According to ML-r²SCAN, ScGa2Pt2RhO10 in R3m, No. 160 has a hole mass of 3.7 m0.
According to ML-r²SCAN+rVV10, Os(0001) deposited on TiO2(001) (anatase type) (remark: this method failed a lab check) has a work of separation of 1.50 J/m^2.
At the ML-r²SCAN+rVV10 level, the Al(110)/1L-PtS2 contact shows an energy per unit area to separate the interface into unrelaxed slabs of 1.01 J/m^2.
According to ML-r²SCAN, the neutral sulfur vacancy in MgGa4As4S in R3m, No. 160 (sulfur chemical potential at its upper limit) has a ΔE_f of 4.18 eV.
According to ML-r²SCAN with HSE06 band edges, Ag on Se's site in Ca2B4Se13 in P21/c (remark: further charges may be stable) has an acceptor ionization energy (0/-1) of 1.01 eV.
According to ML-r²SCAN, BaCaLa2Pd in P4/mmm, No. 123 has a bare plasma frequency ω_pl of 2.54 eV.
At the ML-r²SCAN level, YB12 on AlGaN2(0001) shows a specific interface energy γ_i of 0.47 J/m^2.
At the ML-r²SCAN+rVV10 with HSE06 band edges level, Ni(001) deposited on rhombohedral perovskite-structured LaAlO3(10−10) shows an n-type Schottky barrier of 1.97 eV.